film of a-Ga2O3 on GaN by ML-r²SCAN with hybrid band edges (remark: a learned potential made the glass; this method failed a lab check) => electron tunneling barrier 0.35 eV
K6CaCu2 (R3m, rhombohedral) by ML-r²SCAN => room-temperature resistivity 16.4 uOhm cm
Np3S2Br2Cl14 (P4/mcc, tetragonal) by ML-r²SCAN+rVV10 => K0 15.6 GPa
RbLaO2(0001) on TiO2(101) [I4_1/amd] by ML-r²SCAN+rVV10 (remark: this method failed a lab check) => work of separation (WoS) 0.43 J m-2